formula  theory  remark  result
Hg$_{x}$Mg$_{1-x}$Se (x = 0.0625)–Hg$_{x}$Mg$_{1-x}$Te (x = 0.3125) heterointerface (substrate: HgTe(001))  ML-HSE06+SOC  this method failed a lab check  electron barrier from Hg$_{0.0625}$Mg$_{0.9375}$Se into Hg$_{0.3125}$Mg$_{0.6875}$Te -0.02 eV
GaAs$_{1-x}$Sb$_{x}$ (x = 0.9375)–GaSb heterointerface (substrate: Al$_{0.625}$Ga$_{0.375}$Sb(001))  ML-HSE06+SOC  this method failed a lab check  electron barrier from GaAs$_{0.0625}$Sb$_{0.9375}$ into GaSb 0.10 eV
GaAs0.375Sb0.625/MgS0.875Te0.125 on GaAs(001)  ML-HSE06+SOC  this method failed a lab check  electron barrier from GaAs$_{0.375}$Sb$_{0.625}$ into MgS$_{0.875}$Te$_{0.125}$ 0.28 eV
In$_{x}$Ga$_{1-x}$As (x = 0.8125)–GaAs$_{1-x}$Sb$_{x}$ (x = 0.5) heterointerface (substrate: InP(110))  ML-HSE06+SOC  this method failed a lab check  electron barrier from In$_{0.8125}$Ga$_{0.1875}$As into GaAs$_{0.5}$Sb$_{0.5}$ 0.52 eV
Zn$_{0.25}$Mg$_{0.75}$S$_{0.75}$Se$_{0.25}$–MgS$_{1-x}$Te$_{x}$ (x = 0.125) heterointerface (substrate: In$_{0.375}$Al$_{0.625}$As(001))  ML-HSE06+SOC  this method failed a lab check  electron barrier from Zn$_{0.25}$Mg$_{0.75}$S$_{0.75}$Se$_{0.25}$ into MgS$_{0.875}$Te$_{0.125}$ 0.20 eV
Al$_{0.0625}$Ga$_{0.9375}$As$_{0.5625}$Sb$_{0.4375}$–GaP$_{1-x}$Sb$_{x}$ (x = 0.75) heterointerface (substrate: In$_{0.25}$Al$_{0.75}$Sb(001))  ML-HSE06+SOC  this method failed a lab check  electron barrier from Al$_{0.0625}$Ga$_{0.9375}$As$_{0.5625}$Sb$_{0.4375}$ into GaP$_{0.25}$Sb$_{0.75}$ 0.25 eV
In$_{x}$Ga$_{1-x}$As (x = 0.6875)–In$_{0.25}$Al$_{0.6875}$Ga$_{0.0625}$As$_{0.875}$P$_{0.125}$ heterointerface (substrate: GaAs(001))  ML-HSE06+SOC  this method failed a lab check  electron barrier from In$_{0.6875}$Ga$_{0.3125}$As into In$_{0.25}$Al$_{0.6875}$Ga$_{0.0625}$As$_{0.875}$P$_{0.125}$ 0.75 eV
GaAs$_{1-x}$Sb$_{x}$ (x = 0.75)–Al$_{0.8125}$Ga$_{0.1875}$As$_{0.25}$Sb$_{0.75}$ heterointerface (substrate: InAs$_{0.625}$P$_{0.375}$(001))  ML-HSE06+SOC  this method failed a lab check  electron barrier from GaAs$_{0.25}$Sb$_{0.75}$ into Al$_{0.8125}$Ga$_{0.1875}$As$_{0.25}$Sb$_{0.75}$ 0.52 eV
ZnS0.0625Te0.9375/MgS0.125Se0.625Te0.25 on InAs(110)  ML-HSE06+SOC  this method failed a lab check  electron barrier from ZnS$_{0.0625}$Te$_{0.9375}$ into MgS$_{0.125}$Se$_{0.625}$Te$_{0.25}$ -0.17 eV
InAs–In$_{x}$Ga$_{1-x}$Sb (x = 0.125) heterointerface (substrate: InP(001))  ML-HSE06+SOC  this method failed a lab check  electron barrier from InAs into In$_{0.125}$Ga$_{0.875}$Sb 0.94 eV
Zn$_{x}$Cd$_{1-x}$Se (x = 0.5)–In$_{x}$Al$_{1-x}$As (x = 0.25) heterointerface (substrate: InAs$_{0.1875}$P$_{0.8125}$(001))  ML-HSE06+SOC  this method failed a lab check  electron barrier from Zn$_{0.5}$Cd$_{0.5}$Se into In$_{0.25}$Al$_{0.75}$As 0.64 eV
AlN–In$_{x}$Ga$_{1-x}$N (x = 0.375) heterointerface (substrate: GaN(10$\bar{1}$0))  ML-HSE06+SOC  this method failed a lab check  electron barrier from AlN into In$_{0.375}$Ga$_{0.625}$N -1.58 eV
In0.4375Al0.25Ga0.3125As0.375P0.625/Al0.75Ga0.25As on AlAs0.4375P0.5625(110)  ML-HSE06+SOC  this method failed a lab check  electron barrier from In$_{0.4375}$Al$_{0.25}$Ga$_{0.3125}$As$_{0.375}$P$_{0.625}$ into Al$_{0.75}$Ga$_{0.25}$As -0.06 eV
In$_{0.1875}$Ga$_{0.8125}$As$_{0.25}$Sb$_{0.75}$–In$_{x}$Al$_{1-x}$Sb (x = 0.25) heterointerface (substrate: GaSb(001))  ML-HSE06+SOC  this method failed a lab check  electron barrier from In$_{0.1875}$Ga$_{0.8125}$As$_{0.25}$Sb$_{0.75}$ into In$_{0.25}$Al$_{0.75}$Sb 0.78 eV
GaAs$_{1-x}$Sb$_{x}$ (x = 0.625)–MgS heterointerface (substrate: AlP$_{0.4375}$Sb$_{0.5625}$(001))  ML-HSE06+SOC  this method failed a lab check  electron barrier from GaAs$_{0.375}$Sb$_{0.625}$ into MgS 0.55 eV
Zn$_{x}$Cd$_{1-x}$Se (x = 0.6875)–Si$_{1-x}$Sn$_{x}$ (x = 0.0625) heterointerface (substrate: Si$_{0.25}$Ge$_{0.65625}$Sn$_{0.09375}$(110))  ML-HSE06+SOC  this method failed a lab check  electron barrier from Zn$_{0.6875}$Cd$_{0.3125}$Se into Si$_{0.9375}$Sn$_{0.0625}$ -0.11 eV
Al0.6875Ga0.3125P/In0.625Ga0.375As0.125P0.875 on Ge(110)  ML-HSE06+SOC  this method failed a lab check  electron barrier from Al$_{0.6875}$Ga$_{0.3125}$P into In$_{0.625}$Ga$_{0.375}$As$_{0.125}$P$_{0.875}$ 0.00 eV
Hg$_{0.5625}$Cd$_{0.4375}$S$_{0.75}$Se$_{0.25}$–In$_{x}$Al$_{1-x}$As (x = 0.5625) heterointerface (substrate: Hg$_{0.1875}$Cd$_{0.8125}$Se(110))  ML-HSE06+SOC  this method failed a lab check  electron barrier from Hg$_{0.5625}$Cd$_{0.4375}$S$_{0.75}$Se$_{0.25}$ into In$_{0.5625}$Al$_{0.4375}$As 0.64 eV
Si$_{0.15625}$Ge$_{0.78125}$Sn$_{0.0625}$–Ge heterointerface (substrate: In$_{0.0625}$Ga$_{0.9375}$P(001))  ML-HSE06+SOC  this method failed a lab check  electron barrier from Si$_{0.15625}$Ge$_{0.78125}$Sn$_{0.0625}$ into Ge 0.13 eV
AlAs$_{1-x}$Sb$_{x}$ (x = 0.875)–In$_{x}$Ga$_{1-x}$Sb (x = 0.5) heterointerface (substrate: In$_{0.25}$Al$_{0.75}$As(001))  ML-HSE06+SOC  this method failed a lab check  electron barrier from AlAs$_{0.125}$Sb$_{0.875}$ into In$_{0.5}$Ga$_{0.5}$Sb -0.19 eV
Al0.4375Ga0.5625As/AlAs0.5625Sb0.4375 on InAs(001)  ML-HSE06+SOC  this method failed a lab check  electron barrier from Al$_{0.4375}$Ga$_{0.5625}$As into AlAs$_{0.5625}$Sb$_{0.4375}$ 0.39 eV
In$_{x}$Ga$_{1-x}$P (x = 0.5)–Hg$_{x}$Zn$_{1-x}$Se (x = 0.375) heterointerface (substrate: GaAs(001))  ML-HSE06+SOC  this method failed a lab check  electron barrier from In$_{0.5}$Ga$_{0.5}$P into Hg$_{0.375}$Zn$_{0.625}$Se -0.81 eV
In$_{x}$Ga$_{1-x}$Sb (x = 0.1875)–In$_{0.25}$Al$_{0.75}$As$_{0.375}$Sb$_{0.625}$ heterointerface (substrate: GaSb(001))  ML-HSE06+SOC  this method failed a lab check  electron barrier from In$_{0.1875}$Ga$_{0.8125}$Sb into In$_{0.25}$Al$_{0.75}$As$_{0.375}$Sb$_{0.625}$ 0.42 eV
GaAs$_{1-x}$Sb$_{x}$ (x = 0.3125)–In$_{0.6875}$Ga$_{0.3125}$As$_{0.6875}$P$_{0.3125}$ heterointerface (substrate: InP(110))  ML-HSE06+SOC  this method failed a lab check  electron barrier from GaAs$_{0.6875}$Sb$_{0.3125}$ into In$_{0.6875}$Ga$_{0.3125}$As$_{0.6875}$P$_{0.3125}$ -0.17 eV